Estimates for ideal, clean interfaces

Q: What does estimated r2SCAN+rVV10 give for cubic C(111) with a Mo2N(001) overlayer (remark: this method failed a lab check: work of separation)?
A: The separation work is 5.17 J m⁻².

Q: What does estimated r2SCAN+rVV10 give for Fm-3m Co(111) on P63/mmc Hf2S(0001)?
A: The separation work is 4.5 J m⁻².